Surrogate-model predictions

According to ML-r2SCAN+rVV10, RuAl(100) (Pm-3m)/SiSe2(010) (Ibam) (remark: this method failed a lab check: work of separation) has a work of separation of 3.67 J/m².
At the ML-r2SCAN+rVV10 level, Fm-3m DyH2(110) on Fd-3m YNi2(100) shows a work of separation of 2.06 J/m².
At the ML-r2SCAN+rVV10 level, Hf3AlN(010) (Cmcm)/CdZnTe2(100) (P-4m2) [zincblende (110)] (remark: this method failed a lab check: work of separation) shows a work of separation of 2.13 J/m².
At the ML-r2SCAN+rVV10 level, BaAg5(10-10) (P6/mmm)/Ba2ZrO4(110) (I4/mmm) (remark: this method failed a lab check: work of separation) shows a work of separation of 0.89 J/m².
At the ML-r2SCAN+rVV10 level, Ge(111) (Fd-3m)/GaAs(110) (F-43m) shows a work of separation of 1.28 J/m².
According to ML-r2SCAN+rVV10, GaAs(110) (F-43m)/ZnAl2Te4(100) (I-4) has a work of separation of 0.28 J/m².
According to ML-r2SCAN+rVV10, Hf3Ge2(110) (P4/mbm)/GeS(001) (Pnma) (remark: this method failed a lab check: work of separation) has a work of separation of 2.49 J/m².
According to ML-r2SCAN+rVV10, Sc5Ge3(0001) (P63/mcm)/NiSi2(111) (Fm-3m) has a work of separation of 2.77 J/m².